Output of a DFT surrogate for real and hypothetical materials

We ran ML-HSE06 on the (101) surface of La3TaV2O9 [P21/c] (from the bulk band edges) and found that its VBM depth below vacuum is 3.0 eV.
When the (001) face of CrF7MgSr [No. 13] (from the bulk band edges) is calculated with ML-HSE06, the VBM depth below vacuum is 8.1 eV.
We ran ML-HSE06 on the (110) surface of Hf3Zr5O15 [P1] (from the bulk band edges) and found that its VBM depth below vacuum is 3.4 eV.
We ran ML-HSE06 on the (010) surface of Sc2S3 [C2/c] (from the bulk band edges) and found that its VBM depth below vacuum is 6.0 eV.
When the (100) face of Be2Cd2Se5Zn [No. 119] (from the bulk band edges) is calculated with ML-HSE06, the VBM depth below vacuum is 6.1 eV.
We ran ML-r²SCAN on the (110) surface of Cs2BeO2 [I4/mmm] (from the bulk band edges) and found that its VBM depth below vacuum is 3.3 eV.
We ran ML-HSE06 on the (001) face of AcO6Sr2Ta [No. 12] (from the bulk band edges) and found that its VBM depth below vacuum is 4.1 eV.
We ran ML-HSE06 on the (001) face of B2Ca3S6 [No. 15] (from the bulk band edges) and found that its VBM depth below vacuum is 5.9 eV.